Estimates for ideal, clean interfaces

We ran ML-predicted r²SCAN+rVV10 on Cmcm Y3Ge4(001) on I4/mmm Pa(101) and found that its work of separation W_sep is 2.62 J/m2.
We ran ML-predicted r²SCAN+rVV10 on P4/nmm InBi(001) on Pm-3m Ti3AlN(111) and found that its work of separation W_sep is 1.66 J/m2.
We ran ML-predicted r²SCAN+rVV10 on a PaOBr3 (10-1) (C2/m)/TbN (100) (Fm-3m) stack and found that its work of separation W_sep is 0.37 J/m2.
When Os(0001) on RuO2(101) (rutile structure) is calculated with ML-predicted r²SCAN+rVV10 (remark: this method has passed no lab check, and failed one on pairs that react), the work of separation W_sep is 2.97 J/m2.